Machine-learning estimates for possibly hypothetical materials

ML-r²SCAN and r²SCAN+rVV10 gives BaLaAgTeS2 [Cmcm] an electronic permittivity of 6.1.